Learned estimates of DFT results for possibly hypothetical materials (not calculations):

- cobalt palladium antimonide Co<sub>2</sub>PdSb [Cmcm, orthorhombic]: ML-r2SCAN localised surface plasmon Q factor (−ε<sub>1</sub>/ε<sub>2</sub>) for 633 nm light 0.20
- calcium zinc indium germanide Ca<sub>7</sub>Zn<sub>4</sub>InGe [Cmme, orthorhombic]: ML-r2SCAN localised surface plasmon Q factor (−ε<sub>1</sub>/ε<sub>2</sub>) for 633 nm light 0.58
- Sr<sub>2</sub>Sc<sub>2</sub>Ga<sub>3</sub>NiPt [Im-3, cubic]: ML-r2SCAN localised surface plasmon Q factor (−ε<sub>1</sub>/ε<sub>2</sub>) for 633 nm light 0.10
- Sr<sub>2</sub>In<sub>7</sub>FeCu<sub>2</sub>Ir [I4/mmm, tetragonal]: ML-r2SCAN localised surface plasmon Q factor (−ε<sub>1</sub>/ε<sub>2</sub>) for 633 nm light 0.27
- strontium nickel tin germanide Sr<sub>2</sub>Ni<sub>4</sub>Sn<sub>3</sub>Ge [P-4m2, tetragonal]: ML-r2SCAN localised surface plasmon Q factor (−ε<sub>1</sub>/ε<sub>2</sub>) for 633 nm light 0.69
- ScMg2Au4 [Immm]: ML-r2SCAN localised surface plasmon Q factor (−ε<sub>1</sub>/ε<sub>2</sub>) for 633 nm light 0.57
- MgY4Zn2Al [C2]: ML-r2SCAN localised surface plasmon Q factor (−ε<sub>1</sub>/ε<sub>2</sub>) for 633 nm light 0.05
- intermetallic ScMg<sub>11</sub>Cr [C2/m, monoclinic]: ML-r2SCAN localised surface plasmon Q factor (−ε<sub>1</sub>/ε<sub>2</sub>) for 633 nm light 0.80
- intermetallic Mn<sub>4</sub>W<sub>3</sub>Mo<sub>4</sub> [C2/m, monoclinic]: ML-r2SCAN localised surface plasmon Q factor (−ε<sub>1</sub>/ε<sub>2</sub>) for 633 nm light 0.04
- YGa<sub>2</sub>Ag<sub>3</sub>Pd<sub>2</sub>Rh<sub>2</sub> [Cm, monoclinic]: ML-r2SCAN localised surface plasmon Q factor (−ε<sub>1</sub>/ε<sub>2</sub>) for 633 nm light 0.23
- intermetallic YNiZn<sub>4</sub> [Pmma, orthorhombic]: ML-r2SCAN localised surface plasmon Q factor (−ε<sub>1</sub>/ε<sub>2</sub>) for 633 nm light 0.17
- Mg<sub>2</sub>Cu<sub>2</sub>Ni<sub>2</sub>PdPt [F-43m, cubic]: ML-r2SCAN localised surface plasmon Q factor (−ε<sub>1</sub>/ε<sub>2</sub>) for 633 nm light 0.42
- intermetallic Sc<sub>4</sub>TaIr<sub>5</sub> [P4/mmm, tetragonal]: ML-r2SCAN localised surface plasmon Q factor (−ε<sub>1</sub>/ε<sub>2</sub>) for 633 nm light 0.37
- Ag4InW [C2/m]: ML-r2SCAN localised surface plasmon Q factor (−ε<sub>1</sub>/ε<sub>2</sub>) for 633 nm light 0.33
- TbZr<sub>2</sub>Zn<sub>2</sub>CuNi [I-4m2, tetragonal]: ML-r2SCAN localised surface plasmon Q factor (−ε<sub>1</sub>/ε<sub>2</sub>) for 633 nm light 0.08
- iridium silicide Ir<sub>3</sub>Si [P4/mmm, tetragonal]: ML-r2SCAN localised surface plasmon Q factor (−ε<sub>1</sub>/ε<sub>2</sub>) for 633 nm light 0.00
- intermetallic Mg<sub>2</sub>ZnCu<sub>9</sub> [P4/mmm, tetragonal]: ML-r2SCAN localised surface plasmon Q factor (−ε<sub>1</sub>/ε<sub>2</sub>) for 633 nm light 3.77
- intermetallic Sc<sub>3</sub>PtZn [Cmcm, orthorhombic]: ML-r2SCAN localised surface plasmon Q factor (−ε<sub>1</sub>/ε<sub>2</sub>) for 633 nm light 0.31
- BaNb<sub>3</sub>Te<sub>12</sub>Ir<sub>3</sub>PdPt<sub>3</sub> [I4/mmm, tetragonal]: ML-r2SCAN localised surface plasmon Q factor (−ε<sub>1</sub>/ε<sub>2</sub>) for 633 nm light 0.00
- BaPdGa4 [Pmma]: ML-r2SCAN localised surface plasmon Q factor (−ε<sub>1</sub>/ε<sub>2</sub>) for 633 nm light 0.12
- intermetallic LaZnAu<sub>2</sub>Al [I-4m2, tetragonal]: ML-r2SCAN localised surface plasmon Q factor (−ε<sub>1</sub>/ε<sub>2</sub>) for 633 nm light 0.46
- intermetallic Pt<sub>2</sub>Ag<sub>8</sub>Ga [Imm2, orthorhombic]: ML-r2SCAN localised surface plasmon Q factor (−ε<sub>1</sub>/ε<sub>2</sub>) for 633 nm light 0.95
- intermetallic Li<sub>3</sub>Mn<sub>3</sub>Sn<sub>2</sub> [Pn-3m, cubic]: ML-r2SCAN localised surface plasmon Q factor (−ε<sub>1</sub>/ε<sub>2</sub>) for 633 nm light 0.16
- intermetallic Ba<sub>2</sub>Ni [R-3m, rhombohedral]: ML-r2SCAN localised surface plasmon Q factor (−ε<sub>1</sub>/ε<sub>2</sub>) for 633 nm light 0.11